Learned estimates of DFT results (not simulated directly).

crystal, symmetry, theory, result
lithium uranium copper fluoride (Li4UCuF12), C2/m, ML-r2SCAN+U, hole mass 19 m_e
V8TlC4Se8 (11-23), R3m, an ML model of the study of adsorption in HSE06 (starting from r2SCAN's structures), adsorption energy of OH by HSE06 0.1 eV